Estimates, from a fitted model

For each compound: ML-estimated thermal conductivity k [W/mK]; ML-estimated bulk modulus [GPa]; ML-estimated Debye temperature [K]; ML-estimated volume per atom [Å³ per atom]; ML-estimated modulus of rigidity [GPa]
LaB2.93Si2.93: 23.7 130 611 14.29 95
Nb0.21Ta0.79S2: 10.2 56 256 19.43 32.9
ZnTe9: 0.77 25 155 32.6 13.6
BaTe6GeGa2: 0.64 26 170 33.2 14.0
LiDyS2: 2.65 51 312 20.6 31.8
CsLiO: 1.39 26 199 20.0 11.9
KTlGeO4: 2.44 52 250 16.18 20.3
Tb3FeGaO7: 2.29 150 406 12.85 60